According to ML-DFT (r2SCAN), tetragonal Al2CdHf2 (P4/mbm, tetragonal) has an Im ε_inter at ħω = 2 eV of 22.
At the ML-DFT (r2SCAN) level, trigonal Pb2Li7 (P-3m1, trigonal) shows an Im ε_inter at ħω = 1.5 eV of 11.
At the ML-r2SCAN+rVV10 shifted to the HSE06 gap level, rhombohedral PoTeH8C12N8 (R3m, rhombohedral) shows a c-axis refractive index at 589 nm of 2.1.
According to ML-DFT (r2SCAN), tetragonal Au6AgPd (P4/mmm, tetragonal) has an unscreened Drude ħω_p of 7.3 eV.
At the ML-r2SCAN+rVV10 shifted to the HSE06 gap level, trigonal Al2AgKBr8 (P-3, trigonal) shows a long-wavelength index of refraction of 1.8.
According to ML-DFT (r2SCAN), cubic Pt3Al3Li4S12Br (P-43n, cubic) (at T = 300 K) has a 50% thermal conductivity accumulation frequency of 32 cm^-1.
According to ML-DFT (r2SCAN), monoclinic NbGaCa2O6 (C2/m, monoclinic) has an elastic tensor component C44 of 95 GPa.
At the ML-r2SCAN, against HSE06's band edges level, a H interstitial in cubic RuSi (P2_13, cubic) shows an ionization energy of the deepest defect level, measured from the nearer band edge of 0.15 eV.
At the ML-DFT (r2SCAN) level, orthorhombic IrGe (Pnma, orthorhombic) shows a Debye temperature from the mean phonon frequency of 296 K.
According to ML-DFT (r2SCAN), cubic Pt56Ni7Au (Fm-3m, cubic) has an absolute value of the spin polarization at EF of 15 %.
According to ML-DFT (r2SCAN), monoclinic Sc5TlO8 (C2/m, monoclinic) (at T = 300 K) has a volumetric heat capacity at constant volume of 2.4 MJ/(m³ K).
At the ML-DFT (r2SCAN) level, monoclinic Zn3MnTi3S2O14 (Pm, monoclinic) shows an energy by which FM order is favored over the best competing order of -5 meV per magnetic atom.